Ba3 Fe1 O2 Si3 Zn3 in I4/mmm, no. 139 was studied in ML-DFT (r2SCAN), where its free-carrier plasma frequency equals 1.91 eV.

Within ML-r²SCAN+rVV10, Mn5 Se8 in P$\bar{3}$c1, no. 165 is found to have a free-carrier plasma frequency of 2.24 eV.

Pt1 Rh3 Zn2 in R$\bar{3}$m, no. 166 was studied in ML-DFT (r2SCAN), where its free-carrier plasma frequency equals 4.50 eV.

Within ML-DFT (r2SCAN), N6 Ti2 U3 in I4/mmm, no. 139 is found to have a free-carrier plasma frequency of 2.04 eV.

Ca4 In5 Zn1 in P4/mmm, no. 123 was studied in ML-DFT (r2SCAN), where its free-carrier plasma frequency equals 5.88 eV.

Within ML-DFT (r2SCAN), Er2 Pt2 Sn1 in P4/mbm, no. 127 is found to have a free-carrier plasma frequency of 4.60 eV.

Ge1 Rh1 Y1 in Pnma, no. 62 was studied in ML-DFT (r2SCAN), where its free-carrier plasma frequency equals 3.03 eV.

Cd1 Sb2 Sn1 in P$\bar{4}$m2, no. 115 was studied in ML-r²SCAN+rVV10, where its free-carrier plasma frequency equals 0.72 eV.

Within ML-DFT (r2SCAN), C2 Ni2 Y1 in Fddd, no. 70 is found to have a free-carrier plasma frequency of 3.48 eV.

As4 Ca2 Hf1 Ti1 in P2/m, no. 10 was studied in ML-DFT (r2SCAN), where its free-carrier plasma frequency equals 2.14 eV.

Within ML-DFT (r2SCAN), As1 P4 V1 in Cm, no. 8 is found to have a free-carrier plasma frequency of 0.67 eV.

Within ML-DFT (r2SCAN), As3 Ge1 P2 Zr6 in C2/m, no. 12 is found to have a free-carrier plasma frequency of 3.72 eV.

Within ML-DFT (r2SCAN), Y4Th2Al3Si4Mo4N3 in Pmm2 is found to have a free-carrier plasma frequency of 1.93 eV.

Within ML-DFT (r2SCAN), As5 Mn1 Ni3 Rb1 Ti3 Zn1 in C2/m, no. 12 is found to have a free-carrier plasma frequency of 1.73 eV.

LaFe6Si2 in P-62m was studied in ML-DFT (r2SCAN), where its free-carrier plasma frequency equals 3.16 eV.

Within ML-DFT (r2SCAN), Sc2 Se1 Tl1 in R$\bar{3}$m, no. 166 is found to have a free-carrier plasma frequency of 3.65 eV.

Dy2 Ga1 Pd2 in C2, no. 5 was studied in ML-DFT (r2SCAN), where its free-carrier plasma frequency equals 2.97 eV.

Ag2 Ir1 Ti2 in I4/mmm, no. 139 was studied in ML-DFT (r2SCAN), where its free-carrier plasma frequency equals 3.60 eV.

Within ML-DFT (r2SCAN), Zr3Ru4Al in P-62m is found to have a free-carrier plasma frequency of 3.47 eV.

Within ML-DFT (r2SCAN), B1 Bi2 Fe4 in I4/mcm, no. 140 is found to have a free-carrier plasma frequency of 3.11 eV.

Within ML-DFT (r2SCAN), Ge18 La6 Li1 N2 in P2$_1$, no. 4 is found to have a free-carrier plasma frequency of 2.08 eV.

Within ML-DFT (r2SCAN), Au1 Co4 Sr1 in F$\bar{4}$3m, no. 216 is found to have a free-carrier plasma frequency of 4.10 eV.

Within ML-r²SCAN+rVV10, Au1 La3 N1 in R$\bar{3}$c, no. 167 is found to have a free-carrier plasma frequency of 2.85 eV.

Cu3 N1 Sr4 in R$\bar{3}$, no. 148 was studied in ML-DFT (r2SCAN), where its r2SCAN plasma frequency equals 2.23 eV.